# Predictions of a model fitted to DFT for real and hypothetical materials (not first-principles results)

Calculations on a β-AlGaO$_3$/β-(Al$_x$In$_{1-x}$)$_2$O$_3$ (x = 0.75) heterostructure, coherently strained to (010)-oriented β-Al$_{0.75}$Ga$_{1.25}$O$_3$ with an ML model of a dielectric-dependent hybrid + spin-orbit coupling (remark: this method failed a lab check) yield a CBM of β-Al$_{1.5}$In$_{0.5}$O$_3$ relative to β-AlGaO$_3$ of -0.40 eV.
Calculations on a Sr$_x$Ca$_{1-x}$TiO$_3$ (x = 0.5)/PbZrO$_3$ heterostructure, coherently strained to (001)-oriented PbZr$_{0.75}$Sn$_{0.25}$O$_3$ with an ML model of a dielectric-dependent hybrid + spin-orbit coupling (remark: this method failed a lab check) yield a CBM of PbZrO$_3$ relative to Sr$_{0.5}$Ca$_{0.5}$TiO$_3$ of 0.71 eV.